Task: estimate the ML-r2SCAN result for Ba2CaAgHf3TaO12 in P1.
Answer: electron effective mass 0.75 m_0

Task: estimate the ML-r2SCAN+rVV10 result for K3YNp2S6 in C2/m.
Answer: electron effective mass 0.49 m_0